crystal, space group, theory, result
monoclinic TbBiCl4F2, "C2/c, monoclinic", ML-DFT (r2SCAN), clamped-ion permittivity ε∞ computed with the r2SCAN functional 3.5
CaPa2PbCl12, Pmmm, ML-r2SCAN and r2SCAN+rVV10, electronic contribution to the dielectric constant 3.3
monoclinic gold gallium sulfide AuGaS2, "Pc, monoclinic", ML-r2SCAN and r2SCAN+rVV10, electronic contribution to the dielectric constant 6.6
monoclinic MnGe2Se4, "Cc, monoclinic", ML-hybrid DFT (HSE06), electronic contribution to the dielectric constant 8
monoclinic zinc beryllium oxide Zn2BeO3, "P21/c, monoclinic", ML-DFT (r2SCAN), clamped-ion permittivity ε∞ computed with the r2SCAN functional 3.7
orthorhombic Al2CdS2O2, "Pmn21, orthorhombic", ML-DFT (r2SCAN), clamped-ion permittivity ε∞ computed with the r2SCAN functional 4.0
monoclinic barium sodium calcium oxide Ba2Na6Ca4O9, "P21, monoclinic", ML-hybrid DFT (HSE06), electronic contribution to the dielectric constant 3.1
rhombohedral Ti5As6O25, "R3, rhombohedral", ML-DFT (r2SCAN), clamped-ion permittivity ε∞ computed with the r2SCAN functional 3.7
rhombohedral InY(BO3)2, "R-3, rhombohedral", ML-r2SCAN+U and HSE06, electronic contribution to the dielectric constant 3.2
orthorhombic Fr2HfTlIn2F13, "Cmm2, orthorhombic", ML-DFT (r2SCAN), electronic contribution to the dielectric constant 2.4
monoclinic sodium manganese fluoride Na2MnF4, "C2, monoclinic", ML-hybrid DFT (HSE06), electronic contribution to the dielectric constant 1.9
monoclinic zinc antimony nitride (Zn2SbN3), "C2/m, monoclinic", ML-DFT (r2SCAN), electronic contribution to the dielectric constant 7.6
orthorhombic strontium copper lanthanum selenide SrCuLaSe3, "Cmcm, orthorhombic", ML-DFT (r2SCAN), electronic contribution to the dielectric constant 6.6
orthorhombic BaSF, "Cmce, orthorhombic", ML-hybrid DFT (HSE06), electronic contribution to the dielectric constant 3.5
hexagonal gadolinium indate (GdInO3), "P63cm, hexagonal", ML-r2SCANh, electronic contribution to the dielectric constant 4.0
triclinic As4HgO8, "P-1, triclinic", ML-DFT (r2SCAN), clamped-ion permittivity ε∞ computed with the r2SCAN functional 3.7
Cu2BeGeSe4, Cc, ML-DFT (r2SCAN), clamped-ion permittivity ε∞ computed with the r2SCAN functional 11
monoclinic calcium molybdenum oxide Ca3MoO6, "P21/c, monoclinic", ML-DFT (r2SCAN), electronic contribution to the dielectric constant 4.4
orthorhombic zinc titanium oxide Zn2Ti2O5, "Pmn21, orthorhombic", ML-hybrid DFT (HSE06), electronic contribution to the dielectric constant 5.6
tetragonal lithium potassium fluoride LiK4F5, "I4/m, tetragonal", ML-DFT (r2SCAN), clamped-ion permittivity ε∞ computed with the r2SCAN functional 2.0
cubic magnesium selenide (MgSe), "F-43m, cubic", ML-DFT (r2SCAN), electronic contribution to the dielectric constant 4.2
monoclinic Ag2In2Te3S, "C2, monoclinic", ML-DFT (r2SCAN), clamped-ion permittivity ε∞ computed with the r2SCAN functional 9
C10H16MoN6, C2, ML-r2SCAN+rVV10 and HSE06, electronic contribution to the dielectric constant 3.1
tetragonal Be5GeC4N10, "I-4, tetragonal", ML-DFT (r2SCAN), clamped-ion permittivity ε∞ computed with the r2SCAN functional 4.2